Machine-learning estimates, not calculations

We ran surrogate HSE06 on the Si_C-V_C complex in 4H-SiC and found that its binding energy (positive if they attract) (Si_C(0) + v_C(-1) → Si_C–v_C(-1)) is 1.37 eV.

When B on the Hf site next to Sc substituting for Hf in polar orthorhombic HfO2 is calculated with surrogate HSE06 (remark: shallow levels aren't counted), the +1/0 transition level relative to the CBM (downward) is 5.23 eV.